Surrogate-model predictions

compound & symmetry & case & theory & result \\
\hline
carbon (C) & Fd$\bar{3}$m, no. 227 & fluorine–vacancy defect pair (F$_{\mathrm{i}}$–V$_{\mathrm{C}}$) & ML-estimated DFT-HSE06 & complex binding energy ((V$_{\mathrm{C}}$-F$_{\mathrm{i}}$)$^{3-}$ from V$_{\mathrm{C}}^{2-}$ + F$_{\mathrm{i}}^{-}$, isolated defects minus complex) 2.73 eV \\
2H-WSe2 & P63/mmc & O on Se's site next to Sn on W's site & ML-estimated DFT-HSE06 & complex binding energy (Fermi energy at the valence band edge, isolated defects minus complex) 0.23 eV \\
wurtzite gallium nitride & - & chlorine–carbon defect pair (ClN–CN) & ML-predicted DFT-HSE06 & complex binding energy (neutral pair from neutral constituents, isolated defects minus complex) 3.11 eV \\
zircon-type ZrSiO$_{4}$ & - & potassium–beryllium defect pair (K$_{\mathrm{i}}$–Be$_{\mathrm{Zr}}$) & surrogate DFT-HSE06 & complex binding energy ((Be$_{\mathrm{Zr}}$-K$_{\mathrm{i}}$)$^{-}$ from Be$_{\mathrm{Zr}}^{2-}$ + K$_{\mathrm{i}}^{+}$, isolated defects minus complex) 1.77 eV \\
alpha-germanium & - & ruthenium–boron defect pair (RuGe–BGe) & estimated DFT-HSE06 & complex binding energy ((B$_{\mathrm{Ge}}$-Ru$_{\mathrm{Ge}}$)$^{+}$ from B$_{\mathrm{Ge}}^{-}$ + Ru$_{\mathrm{Ge}}^{2+}$, isolated defects minus complex) 0.45 eV \\
bixbyite indium(III) oxide & Ia$\bar{3}$, no. 206 & zirconium–antimony defect pair (ZrIn–SbIn) & ML-estimated DFT-HSE06 & complex binding energy ((Sb$_{\mathrm{In}}$-Zr$_{\mathrm{In}}$)$^{3+}$ from Sb$_{\mathrm{In}}^{2+}$ + Zr$_{\mathrm{In}}^{+}$, isolated defects minus complex) -0.62 eV \\
ordered Hf$_{0.5}$Zr$_{0.5}$O$_{2}$ & Pc, no. 7 & lanthanum–boron defect pair (LaZr–BHf), an ordered alloy & ML-DFT-HSE06 & complex binding energy (neutral pair from neutral constituents, isolated defects minus complex) 1.69 eV \\
cubic scandia & Ia$\bar{3}$, no. 206 & phosphorus–aluminum defect pair (PSc–AlSc) & ML-DFT-HSE06 & complex binding energy (neutral pair from neutral constituents, isolated defects minus complex) 0.4 eV \\
alpha-Al2O3 & R-3c & Fe on Al's site next to interstitial C & ML-DFT-HSE06 & complex binding energy ((Fe$_{\mathrm{Al}}$-C$_{\mathrm{i}}$)$^{-}$ from Fe$_{\mathrm{Al}}^{-}$ + C$_{\mathrm{i}}^{0}$, isolated defects minus complex) 1.32 eV \\
4H-silicon carbide & - & tin–sulfur defect pair (SnC–SC) & ML-DFT-HSE06 & complex binding energy ((S$_{\mathrm{C}}$-Sn$_{\mathrm{C}}$)$^{0}$ from S$_{\mathrm{C}}^{0}$ + Sn$_{\mathrm{C}}^{0}$, isolated defects minus complex) 0.06 eV \\
quartz (silica) & P3$_{2}$21, no. 154 & scandium–germanium defect pair (ScSi–GeSi) & ML-estimated DFT-HSE06 & complex binding energy ((Ge$_{\mathrm{Si}}$-Sc$_{\mathrm{Si}}$)$^{-}$ from Ge$_{\mathrm{Si}}^{0}$ + Sc$_{\mathrm{Si}}^{-}$, isolated defects minus complex) -0.02 eV \\
wurtzite BeO & P63mc & Hf on Be's site next to interstitial Cl & ML-DFT-HSE06 & complex binding energy ((Hf$_{\mathrm{Be}}$-Cl$_{\mathrm{i}}$)$^{-}$ from Hf$_{\mathrm{Be}}^{0}$ + Cl$_{\mathrm{i}}^{-}$, isolated defects minus complex) 2.17 eV \\
monoclinic HfO2 & P21/c & Nb on Hf's site next to Si on O's site & surrogate DFT-HSE06 & complex binding energy ((Nb$_{\mathrm{Hf}}$-Si$_{\mathrm{O}}$)$^{3-}$ from Nb$_{\mathrm{Hf}}^{-}$ + Si$_{\mathrm{O}}^{2-}$, isolated defects minus complex) 0.2 eV \\
zinc-blende SiGe & F-43m & Cu on Ge's site next to interstitial F, an ordered alloy & ML-DFT-HSE06 & complex binding energy (Fermi energy at mid-gap, isolated defects minus complex) 0.76 eV \\
monoclinic zirconium dioxide & - & oxygen–strontium defect pair (O$_{\mathrm{i}}$–Sr$_{\mathrm{Zr}}$) & ML-predicted DFT-HSE06 & complex binding energy ((Sr$_{\mathrm{Zr}}$-O$_{\mathrm{i}}$)$^{2-}$ from Sr$_{\mathrm{Zr}}^{2-}$ + O$_{\mathrm{i}}^{0}$, isolated defects minus complex) 0.62 eV \\
β-silicon nitride & - & phosphorus–iodine defect pair (PSi–IN) & surrogate DFT-HSE06 & complex binding energy (neutral pair from neutral constituents, isolated defects minus complex) 3.18 eV \\
2H-MoS2 & P63/mmc & Mg on Mo's site next to Si on Mo's site & ML-predicted DFT-HSE06 & complex binding energy ((Mg$_{\mathrm{Mo}}$-Si$_{\mathrm{Mo}}$)$^{0}$ from Mg$_{\mathrm{Mo}}^{0}$ + Si$_{\mathrm{Mo}}^{0}$, isolated defects minus complex) 0.92 eV \\
cubic cerium dioxide & - & tin–tin defect pair (SnCe–SnCe) & estimated DFT-HSE06 & complex binding energy (Fermi energy at mid-gap, isolated defects minus complex) 0.19 eV \\
c-boron nitride & - & scandium–magnesium defect pair (ScB–MgB) & ML-predicted DFT-HSE06 & complex binding energy (neutral pair from neutral constituents, isolated defects minus complex) 0.42 eV \\
InGaZnO4 & P2/m & Li on Zn's site next to interstitial Mn, an ordered alloy & ML-DFT-HSE06 & complex binding energy ((Li$_{\mathrm{Zn}}$-Mn$_{\mathrm{i}}$)$^{3+}$ from Li$_{\mathrm{Zn}}^{0}$ + Mn$_{\mathrm{i}}^{3+}$, isolated defects minus complex) 2.05 eV \\
diamond cubic silicon & - & selenium–silver defect pair (SeSi–AgSi) & ML-estimated DFT-HSE06 & complex binding energy ((Ag$_{\mathrm{Si}}$-Se$_{\mathrm{Si}}$)$^{-}$ from Ag$_{\mathrm{Si}}^{-}$ + Se$_{\mathrm{Si}}^{0}$, isolated defects minus complex) 2.07 eV \\
rutile germania & P4$_{2}$/mnm, no. 136 & zinc–fluorine defect pair (ZnGe–FO) & ML-estimated DFT-HSE06 & complex binding energy ((F$_{\mathrm{O}}$-Zn$_{\mathrm{Ge}}$)$^{+}$ from F$_{\mathrm{O}}^{+}$ + Zn$_{\mathrm{Ge}}^{0}$, isolated defects minus complex) 0.7 eV \\
monoclinic gallium(III) oxide & - & selenium–aluminum defect pair (SeO–AlGa) & ML-DFT-HSE06 & complex binding energy (Fermi energy at the conduction band edge, isolated defects minus complex) -0.14 eV \\
zinc-blende gallium arsenide & - & tantalum–carbon defect pair (TaGa–CAs) & ML-estimated DFT-HSE06 & complex binding energy ((C$_{\mathrm{As}}$-Ta$_{\mathrm{Ga}}$)$^{0}$ from C$_{\mathrm{As}}^{-}$ + Ta$_{\mathrm{Ga}}^{+}$, isolated defects minus complex) 0.41 eV \\
romarchite (tin monoxide) & - & beryllium–barium defect pair (BeSn–BaSn) & ML-predicted DFT-HSE06 & complex binding energy (Fermi energy at the valence band edge, isolated defects minus complex) 0.61 eV \\
rutile SnO2 & P42/mnm & Ga on Sn's site next to P on Sn's site & estimated DFT-HSE06 & complex binding energy ((Ga$_{\mathrm{Sn}}$-P$_{\mathrm{Sn}}$)$^{2+}$ from Ga$_{\mathrm{Sn}}^{+}$ + P$_{\mathrm{Sn}}^{+}$, isolated defects minus complex) 0.27 eV \\
hexagonal lanthana & - & sodium–vacancy defect pair (Na$_{\mathrm{i}}$–V$_{\mathrm{La}}$) & ML-estimated DFT-HSE06 & complex binding energy (neutral pair from neutral constituents, isolated defects minus complex) 5.53 eV \\
Si2N2O & Cmc21 & As on O's site next to Ti on Si's site & estimated DFT-HSE06 & complex binding energy (neutral pair from neutral constituents, isolated defects minus complex) 0.48 eV \\
C-type yttria & - & potassium–cadmium defect pair (K$_{\mathrm{i}}$–Cd$_{\mathrm{Y}}$) & ML-predicted DFT-HSE06 & complex binding energy ((Cd$_{\mathrm{Y}}$-K$_{\mathrm{i}}$)$^{+}$ from Cd$_{\mathrm{Y}}^{0}$ + K$_{\mathrm{i}}^{+}$, isolated defects minus complex) 0.49 eV \\
zinc-blende ZnS & F-43m & C on S's site next to Sn on Zn's site & surrogate DFT-HSE06 & complex binding energy (neutral pair from neutral constituents, isolated defects minus complex) 4.03 eV \\
cubic indium phosphide & F$\bar{4}$3m, no. 216 & silicon–niobium defect pair (SiIn–NbIn) & ML-estimated DFT-HSE06 & complex binding energy ((Nb$_{\mathrm{In}}$-Si$_{\mathrm{In}}$)$^{3+}$ from Nb$_{\mathrm{In}}^{2+}$ + Si$_{\mathrm{In}}^{+}$, isolated defects minus complex) -0.55 eV \\
copper(I) oxide (Cu$_{2}$O) & Pn$\bar{3}$m, no. 224 & vacancy–titanium defect pair (VO–TiCu) & surrogate DFT-HSE06 & complex binding energy (Fermi energy at mid-gap, isolated defects minus complex) -0.01 eV \\